Machine-learning estimates, not calculations

Calculations on cubic HfO$_{2}$(110) covered by cubic Bi$_{12}$GeO$_{20}$(110) with estimated r2SCAN+rVV10 yield a work of separation of 1.51 J/m².
Calculations on P63/mmc Cd(10-11) on I4/m Ti5Te4(110) with estimated r2SCAN+rVV10 yield a work of separation of 0.82 J/m².
Calculations on cubic PbTe(110) covered by cubic Nb$_{3}$Sn(110) with estimated r2SCAN+rVV10 (remark: this method failed a lab check: work of separation) yield a work of separation of 2.43 J/m².
With estimated r2SCAN+rVV10, we obtain for P63/mmc PtSb(10-11) on Cmcm TaB(001) a work of separation of 3.7 J/m².
Calculations on cubic ThGe(100) covered by TaN(10$\bar{1}$1) [P$\bar{6}$m2] with estimated r2SCAN+rVV10 yield a work of separation of 2.82 J/m².
Calculations on cubic Lu$_{2}$Sn$_{2}$O$_{7}$(110) covered by monoclinic Nb$_{2}$Se$_{3}$(10$\bar{1}$) with estimated r2SCAN+rVV10 (remark: this method failed a lab check: work of separation) yield a work of separation of 1.04 J/m².
Calculations on cubic ScNi$_{2}$(110) covered by trigonal Co$_{2}$AlSi$_{2}$(01$\bar{1}$1) with estimated r2SCAN+rVV10 yield a work of separation of 3.76 J/m².
Calculations on monoclinic TaAs$_{2}$(20$\bar{1}$) covered by trigonal TiTe$_{2}$(0001) with estimated r2SCAN+rVV10 yield a work of separation of 0.5 J/m².